Estimates for ideal, clean interfaces

According to estimated r2SCAN+rVV10, the WN (10$\bar{1}$0) (P$\bar{6}$m2)/CoSi (100) (P2$_{1}$3) interface has a work of separation of 1.5 J/m².
According to estimated r2SCAN+rVV10, the Mg (0001) (P6$_{3}$/mmc)/LaRu$_{2}$ (111) (Fd$\bar{3}$m) interface has a work of separation of 1.8 J/m².